Surrogate-model predictions for known or invented materials:

ML-DFT-r2SCAN run on Sr2WO5 in Pnma, Sr and W on each other's sites, charge: 0 finished: energy to exchange two nearby atoms = 5.71 eV
ML-DFT-r2SCAN run on Eu2Re6S11 in No. 167, single Eu ↔ Re site swap, charge: 0 finished: energy to exchange two nearby atoms = 4.93 eV
ML-DFT-r2SCAN run on Mo3SnC in Cmcm, Sn and Mo on each other's sites, charge: 0 finished: energy to exchange two nearby atoms = 3.02 eV
ML-r2SCAN+U run on CoTiS3 in No. 148, single Co ↔ Ti site swap, charge: 0 finished: energy to exchange two nearby atoms = 0.91 eV
ML-DFT-r2SCAN run on Sc5ZnAl4 in No. 123, single Al ↔ Zn site swap, charge: 0 finished: energy to exchange two nearby atoms = 0.07 eV
ML-DFT-r2SCAN run on SrRu2Ge2 in No. 139, single Ge ↔ Ru site swap, charge: 0 finished: energy to exchange two nearby atoms = 3.45 eV
ML-DFT-r2SCAN run on AgPtY in No. 62, single Y ↔ Ag site swap, charge: 0 finished: energy to exchange two nearby atoms = 1.67 eV
ML-DFT-r2SCAN run on Ni3PtRh in Pm-3m, Ni and Pt on each other's sites, charge: 0 finished: energy to exchange two nearby atoms = 0.23 eV